Estimated by a model fitted to DFT

estimated r²SCAN+rVV10 gives a bcc Nb(110)/monoclinic Ba2Bi2O5(011) stack (remark: this method failed a lab check: work of separation) a work of separation per unit area of 2.5 J/m2.
estimated r²SCAN+rVV10 predicts that a δ-Ni2Si(001)/monoclinic ScTaO4(110) stack (remark: this method failed a lab check: work of separation) has a work of separation per unit area of 1.38 J/m2.
estimated r²SCAN+rVV10 gives Im-3m Li(100) on P-62m CaAgAs(10-10) (remark: this method failed a lab check: work of separation) a work of separation per unit area of 1.73 J/m2.
estimated r²SCAN+rVV10 predicts that TiN(001) deposited on CaSnO3(001) (orthorhombic perovskite structure) (remark: this method failed a lab check: a work of adhesion's change between two substrates) has an interface separation energy of 2.03 J/m2.
estimated r²SCAN+rVV10 predicts that a fcc Al(100)/PuBr3-type DyCl3(010) stack (remark: this method failed a lab check: work of separation) has a work of separation per unit area of 0.31 J/m2.
estimated r²SCAN+rVV10 gives an orthorhombic HfTe5(010)/hexagonal Hf5Ge3(0001) stack a work of separation per unit area of 1.76 J/m2.
estimated r²SCAN+rVV10 predicts that an orthorhombic Co2Si(001)/cubic MgPd(100) stack has a work of separation per unit area of 3.13 J/m2.
estimated r²SCAN+rVV10 gives F-43m TiNiSn(110) on Pbam PbZrO3(100) a work of separation per unit area of 1.32 J/m2.
estimated r²SCAN+rVV10 gives a CsCl-type LiTl(110)/hexagonal YB2(10-11) stack a work of separation per unit area of 1.82 J/m2.
estimated r²SCAN+rVV10 gives a cubic CdS(100)/cubic Ge(110) stack a work of separation per unit area of 1.49 J/m2.
estimated r²SCAN+rVV10 gives a CsCl-type YbPd(111)/TiO2(101) (P42/mnm) stack (remark: this method failed a lab check: work of separation) a work of separation per unit area of 1.75 J/m2.
estimated r²SCAN+rVV10 gives an orthorhombic BaPd(010)/fcc Ag(100) stack a work of separation per unit area of 1.17 J/m2.
estimated r²SCAN+rVV10 predicts that a double perovskite Ca3WO6(10-1)/sulvanite-type Cu3VSe4(110) stack has a work of separation per unit area of 1.31 J/m2.
estimated r²SCAN+rVV10 gives an orthorhombic BaI2(100)/tetragonal Sr2TiO4(001) stack a work of separation per unit area of 0.27 J/m2.
estimated r²SCAN+rVV10 predicts that an AuCu3-type TmIn3(111)/cubic YH2(111) stack has a work of separation per unit area of 1.59 J/m2.
estimated r²SCAN+rVV10 predicts that Pm-3m SrTl(100) on Fm-3m Co2MnAl(111) has a work of separation per unit area of 2.63 J/m2.